Properties predicted by machine learning for known or invented materials (not calculations).

Formula, Space group, Case, Functional, Remark, Result
IrAgSr2O6, P-1, "(023) surface, from the bulk band edges", ML-HSE06 hybrid DFT, -, E_vac − E_VBM 6.2 eV
Ag2GeW3O12, P42/mmc, -, ML-DD-r2SCANH with spin-orbit coupling, -, estimated energy gap 3.3 eV
Al2ZnTe3, P-3m1, -, ML-r2SCAN meta-GGA, -, E_f -0.4 eV per atom
a-Zn-Mg-O (cation ratio Zn:Mg = 58:42), -, -, ML-r2SCAN meta-GGA, a learned potential made the glass, ε(0) 11